# A fitted model's guesses for materials that may not exist (not simulated directly)

NiBr2O6 [#25] / ML-r²SCAN+U / electron effective mass m* 2.40 m₀
Ga5Cd2Tl2Na2CsTe12 [#119] / ML-r²SCAN+rVV10 / electron effective mass m* 0.32 m₀
Mo2AgYO8 [#2] / ML-r2SCAN / electron effective mass m* 2.37 m₀
BiMoO4Cl [P21/c] / ML-r2SCAN / electron effective mass m* 2.13 m₀
InK4Cl5 [#79] / ML-r²SCAN+rVV10 / electron effective mass m* 0.87 m₀
Cs2Fr2GeTe2O2 [#11] / ML-r²SCAN+rVV10 / electron effective mass m* 0.37 m₀
Ni4Np2Rb3K3S12 [#4] / ML-r2SCAN / electron effective mass m* 5.7 m₀
SnOF2 [#4] / ML-r2SCAN / electron effective mass m* 0.39 m₀
Cd2PbTl3F9 [#164] / ML-r2SCAN / electron effective mass m* 0.82 m₀
Si20H17SrO2 [#1] / ML-r²SCAN+rVV10 / electron effective mass m* 1.40 m₀
Y2TlLiS4 [#63] / ML-r2SCAN / electron effective mass m* 0.70 m₀
KP3O8 [#147] / ML-r2SCAN / electron effective mass m* 0.60 m₀